Properties predicted by machine learning for materials that may not exist

- P₂MnAl₃ (R3̄m): ML-r2SCAN imaginary part of the interband dielectric function at 1.25 eV 16.9
- Pt₄HfZrGe₂ (Amm2): ML-r2SCAN imaginary part of the interband dielectric function at 1.25 eV 17.1
- CdLaTe (I4₁md): ML-r2SCAN imaginary part of the interband dielectric function at 1.25 eV 12.9
- ScTiGa4 (P-1): ML-r2SCAN imaginary part of the interband dielectric function at 1.25 eV 32.0
- CuNbTiHf (P4mm): ML-r2SCAN imaginary part of the interband dielectric function at 1.25 eV 33.6
- Pd₃AgO₆ (Cmmm): ML-r2SCAN imaginary part of the interband dielectric function at 1.25 eV 8.8
- Ru₁₀Cu₂Ca (Fmmm): ML-r2SCAN imaginary part of the interband dielectric function at 1.25 eV 57.9
- W₄IrBa₃ (C2/m): ML-r2SCAN imaginary part of the interband dielectric function at 1.25 eV 16.7
- Si₆Ni₇Sn₂ (P2/m): ML-r2SCAN imaginary part of the interband dielectric function at 1.25 eV 24.8
- Ce3Zn (Pm-3m): ML-r2SCAN imaginary part of the interband dielectric function at 1.25 eV 50.4
- Cu₇Pt₄Ca₃ (C2/m): ML-r2SCAN imaginary part of the interband dielectric function at 1.25 eV 26.5
- TiRhAuGa (P4mm): ML-r2SCAN imaginary part of the interband dielectric function at 1.25 eV 29.6